Estimated by a model fitted to DFT

Nb3Pt(110)/Ca2Nb2O7(110) stack | ML-predicted r2SCAN+rVV10 (remark: this method failed a lab check: work of separation) | ideal work of separation: 1.9 J/m²
TaRu(101)/Rh(100) stack | ML-predicted r2SCAN+rVV10 | ideal work of separation: 5.6 J/m²
Mo2GaC(0001)/CaZn2As2(10-11) stack | ML-predicted r2SCAN+rVV10 (remark: this method failed a lab check: work of separation) | ideal work of separation: 2.4 J/m²
NiAl(110)–Bi2O3(−101) (bismite structure) interface | ML-predicted r2SCAN+rVV10 (remark: this method failed a lab check: a work of adhesion's change between two substrates) | ideal work of separation: 1.1 J/m²
Ti(0001)/SrMg2As2(0001) stack | ML-predicted r2SCAN+rVV10 (remark: this method failed a lab check: work of separation) | ideal work of separation: 1.8 J/m²
Pm-3m ThRh3(110) on Cmc21 Sr2Nb2O7(010) | ML-predicted r2SCAN+rVV10 (remark: this method failed a lab check: work of separation) | ideal work of separation: 1.5 J/m²
Pnma PdGe(101) on P3121 GaPO4(0001) | ML-predicted r2SCAN+rVV10 (remark: this method failed a lab check: work of separation) | ideal work of separation: 1.6 J/m²
V3B4(001)/WSi2(110) stack | ML-predicted r2SCAN+rVV10 | ideal work of separation: 4.6 J/m²
CaAg(111)/Ta2Si(101) stack | ML-predicted r2SCAN+rVV10 | ideal work of separation: 2.1 J/m²
CoSi2(111)/In(110) stack | ML-predicted r2SCAN+rVV10 | ideal work of separation: 1.9 J/m²
Co2MnGe(111)/Ta2AlC(0001) stack | ML-predicted r2SCAN+rVV10 | ideal work of separation: 5.4 J/m²
Ni3Se2(01-12)/Pb(100) stack | ML-predicted r2SCAN+rVV10 | ideal work of separation: 0.8 J/m²